# Neural-network predictions (not calculations)

With ML-r2SCAN meta-GGA, we obtain for the (331) surface of Lu2MgS4 in Fd-3m (from the bulk band edges) an ionisation energy of 6.08 eV. With ML-r2SCAN meta-GGA, we obtain for tetragonal Y$_{3}$LuSn$_{3}$As$_{4}$S$_{19}$ (213) in I4mm (from the bulk band edges) an ionisation energy of 5.87 eV. Calculations on tetragonal phosphoric anhydride (101) in P4$_{1}$2$_{1}$2 (from the bulk band edges) with ML-HSE06 hybrid DFT yield an ionisation energy of 10.67 eV. With ML-HSE06 hybrid DFT, we obtain for rhombohedral AuRhS$_{2}$ (01$\bar{1}$2) in R$\bar{3}$m (from the bulk band edges) an ionisation energy of 6.17 eV. Calculations on monoclinic K$_{2}$BaCd$_{2}$O$_{4}$ (31$\bar{2}$) in C2/m (from the bulk band edges) with ML-r2SCAN meta-GGA yield an ionisation energy of 3.85 eV. Calculations on rhombohedral InAsTe$_{3}$ (0001) in R$\bar{3}$ (from the bulk band edges) with ML-r2SCAN+rVV10 yield an ionisation energy of 5.20 eV. With ML-r2SCAN meta-GGA, we obtain for tetragonal strontium titanium trioxide (105) in P4mm (from the bulk band edges) an ionisation energy of 6.34 eV. Calculations on monoclinic Li$_{3}$LuAt$_{6}$ (001) in P2$_{1}$ (from the bulk band edges) with ML-r2SCAN+rVV10 yield an ionisation energy of 6.21 eV. Calculations on hexagonal C$_{4}$Ta$_{2}$O$_{9}$ (0001) in P6$_{3}$/m (from the bulk band edges) with ML-HSE06 hybrid DFT yield an ionisation energy of 7.88 eV. Calculations on orthorhombic MnZrS$_{3}$ (100) in Amm2 (from the bulk band edges) with ML-r2SCAN meta-GGA yield an ionisation energy of 5.47 eV. Calculations on cubic Fr$_{2}$RbIrF$_{6}$ (100) in Fm$\bar{3}$m (from the bulk band edges) with ML-HSE06 hybrid DFT yield an ionisation energy of 4.66 eV. With ML-r2SCAN+U, we obtain for the (001) surface of K3Co2F7 in C2 (from the bulk band edges) an ionisation energy of 4.97 eV. Calculations on cubic Cs$_{2}$TlHF$_{6}$ (111) in Fm$\bar{3}$m (from the bulk band edges) with ML-r2SCAN+U yield an ionisation energy of 7.76 eV. Calculations on the (110) surface of MgSe in F-43m (from the bulk band edges) with ML-r2SCAN+rVV10 yield an ionisation energy of 6.59 eV. With ML-HSE06 hybrid DFT, we obtain for trigonal lead pyroantimonate (10$\bar{1}$0) in P3$_{1}$21 (from the bulk band edges) an ionisation energy of 6.47 eV. With ML-HSE06 hybrid DFT, we obtain for tetragonal GdAs$_{2}$O$_{4}$Cl (114) in P4/mmm (from the bulk band edges) an ionisation energy of 6.56 eV. With ML-r2SCAN+rVV10, we obtain for monoclinic CaCe$_{2}$Te$_{2}$Se$_{2}$ (001) in P2/m (from the bulk band edges) an ionisation energy of 4.00 eV. Calculations on monoclinic Na$_{3}$Se$_{4}$ (001) in Pm (from the bulk band edges) with ML-HSE06 hybrid DFT yield an ionisation energy of 4.28 eV. With ML-HSE06 hybrid DFT, we obtain for rhombohedral SbGeTe$_{3}$ (0001) in R$\bar{3}$ (from the bulk band edges) an ionisation energy of 4.80 eV. With ML-r2SCAN meta-GGA, we obtain for orthorhombic ZnAlCrSe$_{4}$ (110) in Imma (from the bulk band edges) an ionisation energy of 5.87 eV. Calculations on orthorhombic ZrTa$_{2}$O$_{7}$ (100) in Pnma (from the bulk band edges) with ML-r2SCAN meta-GGA yield an ionisation energy of 7.88 eV. Calculations on monoclinic RbPbTiTaS$_{6}$ (10$\bar{2}$) in P2$_{1}$/m (from the bulk band edges) with ML-r2SCAN+rVV10 yield an ionisation energy of 5.21 eV. Calculations on monoclinic Sr$_{2}$YAg$_{5}$S$_{6}$ (31$\bar{2}$) in C2/m (from the bulk band edges) with ML-HSE06 hybrid DFT yield an ionisation energy of 5.32 eV. Calculations on hexagonal MgZnMo$_{3}$O$_{8}$ (10$\bar{1}$0) in P6$_{3}$mc (from the bulk band edges) with ML-r2SCAN meta-GGA yield an ionisation energy of 6.14 eV.